The following values are all machine-learning estimates of the named functional's results, rather than calculations or measurements. Some random noise has been added.

The interfacial work of separation (both surfaces relaxed, impurity retained by the one that binds it more strongly) that surrogate r2SCAN+rVV10 assigns to Pt(111) on rhombohedral oxyfluoride-type YOF(0001) with C at an areal density of 4.6 nm^-2 trapped beneath the film (remark: this method failed a lab check: a work of adhesion's change between two substrates) is about 0.4 J/m².
Entry for the Nb_i defect held at a cluster of one S substituted next to a vacancy in germanium: surrogate HSE06 neutral-interstitial binding energy = about 2.8 eV.
The binding energy (energy released when two neutral defects form a neutral pair) for the nearest-neighbour pair of Sc at a site normally held by Ge and an extra Ni atom between lattice sites in SiGe, ordered as zinc blende (the real alloy is random), according to surrogate HSE06, is 3.0 eV.
Method: surrogate HSE06; property: neutral-pair binding energy; structure: a single H atom replacing O paired with one F atom in an interstitial position at nearest-neighbour distance in α-Al2O3; value: about 3.0 eV.
For interstitial Nb added to a vacancy whose nearest neighbours include one Sb in germanium (remark: all defects neutral), the surrogate HSE06 interstitial trapping energy is 2.7 eV.
